Output of a DFT surrogate for real and hypothetical materials:

[ML-r²SCAN+rVV10] Rh3TeS2 (Cmcm), (150) surface: work function Φ = 5.0 eV
[ML-r2SCAN meta-GGA] HfSiNi5SnBiPd2 (P3m1, No. 156), (11-20) slab: work function Φ = 4.5 eV
[ML-r2SCAN meta-GGA] Ti4BBi (P21/m, No. 11), (10-1) slab: work function Φ = 3.9 eV
[ML-r²SCAN+rVV10] Ba2Rh2Pd (C2/c), (11-1) surface: work function Φ = 2.3 eV
[ML-r2SCAN meta-GGA] Hf3Ti6RuPt12Rh2 (R-3m), (10-14) surface: work function Φ = 4.2 eV
[ML-r2SCAN meta-GGA] HfIr2Ge (P63/mmc, No. 194), (0001) slab: work function Φ = 4.4 eV
[ML-r2SCAN meta-GGA] Lu2V2O7 (I-4m2, No. 119), (001) slab: work function Φ = 4.3 eV
[ML-r2SCAN meta-GGA] AlAu4In2 (I4/mmm, No. 139), (100) slab: work function Φ = 4.5 eV
[ML-r2SCAN meta-GGA] Ti2Al2V6Zn (Cmcm), (110) surface: work function Φ = 4.1 eV
[ML-r2SCAN meta-GGA] ScRuGe (Pnma, No. 62), (112) slab: work function Φ = 4.1 eV
[ML-r2SCAN meta-GGA] LaPt3Al5 (Pnma, No. 62), (001) slab: work function Φ = 3.7 eV
[ML-r2SCAN meta-GGA] NbPtEr (Cmme, No. 67), (001) slab: work function Φ = 3.4 eV
[ML-r2SCAN meta-GGA] YbFe6Ga6 (Immm, No. 71), (103) slab: work function Φ = 4.1 eV
[ML-DFT (PBEsol)] Al25Co28Cu6Ge4 (P4mm, No. 99), (001) slab: work function Φ = 4.9 eV
[ML-r2SCAN meta-GGA] Ca2Mg2In2C (I41/amd), (100) surface: work function Φ = 3.4 eV
[ML-r2SCAN meta-GGA] CoNi3Si4 (Pm), (001) surface: work function Φ = 4.6 eV